1. PbZrO3/NaTa0.5Sb0.5O3 heterostructure, coherently strained to (001)-oriented SrZr0.25Sn0.75O3: an ML model of a dielectric-dependent hybrid+SOC (remark: this method failed a lab check) CBO (NaTa0.5Sb0.5O3 − PbZrO3) -0.1 eV
2. β-Al0.75In0.25GaO3/β-Al1.5Ga0.5O3 on β-Al0.25In0.25Ga1.5O3(001): an ML model of a dielectric-dependent hybrid+SOC (remark: this method failed a lab check) CBO (β-Al1.5Ga0.5O3 − β-Al0.75In0.25GaO3) 0.8 eV
3. Ba0.5Sr0.5Zr0.25Hf0.75O3/LaSc0.5Lu0.5O3 heterostructure, coherently strained to (001)-oriented SrZrO3: an ML model of a dielectric-dependent hybrid+SOC (remark: this method failed a lab check) CBO (LaSc0.5Lu0.5O3 − Ba0.5Sr0.5Zr0.25Hf0.75O3) 1.1 eV
4. LaAl0.25Sc0.75O3/KTa0.5Nb0.5O3 heterostructure, coherently strained to (001)-oriented SrTiO3: an ML model of a dielectric-dependent hybrid+SOC (remark: this method failed a lab check) CBO (KTa0.5Nb0.5O3 − LaAl0.25Sc0.75O3) -3.2 eV
5. NaSbO3/PbSnO3 heterostructure, coherently strained to (001)-oriented KTaO3: an ML model of a dielectric-dependent hybrid+SOC (remark: this method failed a lab check) CBO (PbSnO3 − NaSbO3) 1.4 eV
6. CaHf0.25Ti0.75O3/AgTaO3 on SrTiO3(001): an ML model of a dielectric-dependent hybrid+SOC (remark: this method failed a lab check) CBO (AgTaO3 − CaHf0.25Ti0.75O3) -0.1 eV
7. PbTi0.25Ge0.75O3/NaSbO3 heterostructure, coherently strained to (001)-oriented Na0.5Ag0.5SbO3: an ML model of a dielectric-dependent hybrid+SOC (remark: this method failed a lab check) CBO (NaSbO3 − PbTi0.25Ge0.75O3) -0.9 eV
8. SrSnO3/NaTa0.5Sb0.5O3 heterostructure, coherently strained to (001)-oriented Ca0.5Pb0.5Zr0.5Ge0.5O3: an ML model of a dielectric-dependent hybrid+SOC (remark: this method failed a lab check) CBO (NaTa0.5Sb0.5O3 − SrSnO3) 0.6 eV
9. KNb0.75Sb0.25O3/KNbO3 on SrTiO3(001): an ML model of a dielectric-dependent hybrid+SOC (remark: this method failed a lab check) CBO (KNbO3 − KNb0.75Sb0.25O3) -0.1 eV
10. SrHf0.25Ti0.75O3/PbSnS3 heterostructure, coherently strained to (001)-oriented Sr0.5Pb0.5Hf0.75Ti0.25O3: an ML model of a dielectric-dependent hybrid+SOC (remark: this method failed a lab check) CBO (PbSnS3 − SrHf0.25Ti0.75O3) -0.6 eV
11. LaSc0.5In0.5O3/LaInO3 heterostructure, coherently strained to (001)-oriented Sr0.5Pb0.5HfO3: an ML model of a dielectric-dependent hybrid+SOC (remark: this method failed a lab check) CBO (LaInO3 − LaSc0.5In0.5O3) -1.4 eV
12. β-In0.25Ga1.75O3/β-Al2O3 on β-In0.25Ga1.75O3(010): an ML model of a dielectric-dependent hybrid+SOC (remark: this method failed a lab check) CBO (β-Al2O3 − β-In0.25Ga1.75O3) 2.2 eV
13. β-(Al0.75Ga0.25)2O3/β-(Al0.625Ga0.375)2O3 heterostructure, coherently strained to (−201)-oriented β-Al1.25Ga0.75O3: an ML model of a dielectric-dependent hybrid+SOC (remark: this method failed a lab check) CBO (β-Al1.25Ga0.75O3 − β-Al1.5Ga0.5O3) -0.2 eV
14. YScO3/KTa0.75Nb0.25O3 on La0.5Y0.5ScO3(001): an ML model of a dielectric-dependent hybrid+SOC (remark: this method failed a lab check) CBO (KTa0.75Nb0.25O3 − YScO3) -3.0 eV
15. β-Al0.5In0.25Ga1.25O3/β-Al1.25In0.25Ga0.5O3 heterostructure, coherently strained to (010)-oriented β-Al0.5In0.5GaO3: an ML model of a dielectric-dependent hybrid+SOC (remark: this method failed a lab check) CBO (β-Al1.25In0.25Ga0.5O3 − β-Al0.5In0.25Ga1.25O3) 0.5 eV
16. CaSnO3/SrSnO3 heterostructure, coherently strained to (001)-oriented Sr0.5Pb0.5Zr0.25Sn0.75O3: an ML model of a dielectric-dependent hybrid+SOC (remark: this method failed a lab check) CBO (SrSnO3 − CaSnO3) -0.3 eV